Estimates for ideal, clean interfaces

- cubic Fe(100)/fcc Pt(111) junction: ML-predicted r2SCAN+rVV10 W_sep 5.01 J/m²
- rock-salt InTe(110)/cubic ScPt₃(110) junction: ML-predicted r2SCAN+rVV10 W_sep 2.51 J/m²
- orthorhombic V₂B₃(010)/cubic ScNiSb(110) junction: ML-predicted r2SCAN+rVV10 (remark: this method failed a lab check: work of separation) W_sep 3.07 J/m²
- hexagonal GaS(0001)/SiC(111)B (F4̄3m) junction: ML-predicted r2SCAN+rVV10 W_sep 0.57 J/m²
- CsCl-type NdCd(100)/cubic PbTe(110) junction: ML-predicted r2SCAN+rVV10 (remark: this method failed a lab check: work of separation) W_sep 1.78 J/m²
- Sr(001)/Ga-terminated 211 MAX-structured Ti₂GaC(0001) interface: ML-predicted r2SCAN+rVV10 (remark: this method has passed no lab check, and failed one on pairs that react) W_sep 1.62 J/m²
- fcc Ag(100)/tetragonal CuGaSe₂(103) junction: ML-predicted r2SCAN+rVV10 (remark: this method failed a lab check: work of separation) W_sep 1.12 J/m²
- rhombohedral Pt₃Te₄(0001)/tetragonal TiAlN₂(001) [rock salt (100)] junction: ML-predicted r2SCAN+rVV10 W_sep 1.33 J/m²
- rhombohedral RbLaO₂(101̄4)/tetragonal BiOF(001) junction: ML-predicted r2SCAN+rVV10 W_sep 0.75 J/m²
- orthorhombic Ir₂Si(010)/A15 Nb₃Au(110) junction: ML-predicted r2SCAN+rVV10 W_sep 5.43 J/m²
- Fm-3m CoSi2(110) on P42/mnm MoO2(100): ML-predicted r2SCAN+rVV10 W_sep 1.94 J/m²
- bcc Ta(111)/hexagonal MoS₂(0001) junction: ML-predicted r2SCAN+rVV10 (remark: this method failed a lab check: work of separation) W_sep 1.69 J/m²
- Sr(111)/β-YF3-structured YF₃(111) interface: ML-predicted r2SCAN+rVV10 (remark: this method failed a lab check: a work of adhesion's change between two substrates) W_sep 0.8 J/m²
- rhombohedral Sb₂Te₃(0001)/trigonal HfS₂(0001) junction: ML-predicted r2SCAN+rVV10 W_sep 0.25 J/m²
- cubic ScAl₃(110)/cubic PbTe(110) junction: ML-predicted r2SCAN+rVV10 (remark: this method failed a lab check: work of separation) W_sep 1.06 J/m²
- tetragonal WB(001)/cubic Cs₂PtCl₆(100) junction: ML-predicted r2SCAN+rVV10 (remark: this method failed a lab check: work of separation) W_sep 0.23 J/m²
- fcc Pd(110)/cubic AuZn(110) junction: ML-predicted r2SCAN+rVV10 W_sep 3.69 J/m²
- delafossite PtCoO₂(0001)/cubic SrTe(100) junction: ML-predicted r2SCAN+rVV10 (remark: this method failed a lab check: work of separation) W_sep 2.32 J/m²
- cubic FeNi₃(100)/cubic PbSe(100) junction: ML-predicted r2SCAN+rVV10 (remark: this method failed a lab check: work of separation) W_sep 2.04 J/m²
- hexagonal Co(101̄0)/cubic V₃Sb(100) junction: ML-predicted r2SCAN+rVV10 W_sep 3.93 J/m²
- orthorhombic LiC(101)/trigonal Rb₂PtC₂(101̄0) junction: ML-predicted r2SCAN+rVV10 W_sep 0.32 J/m²
- tetragonal MoSi₂(001)/hexagonal LiO(101̄0) junction: ML-predicted r2SCAN+rVV10 (remark: this method failed a lab check: work of separation) W_sep 0.69 J/m²
- hexagonal Zn(0001)/β-W(100) junction: ML-predicted r2SCAN+rVV10 W_sep 3.45 J/m²
- TaN(101̄1) (P6̄2m)/hexagonal MoSe₂(0001) junction: ML-predicted r2SCAN+rVV10 (remark: this method failed a lab check: work of separation) W_sep 0.6 J/m²